rhombohedral LiRhO<sub>2</sub>(0001)/trigonal SnSe<sub>2</sub>(0001) heterointerface by ML-r2SCAN+rVV10 with HSE06 band edges -> valence band step from the substrate to the film -0.08 eV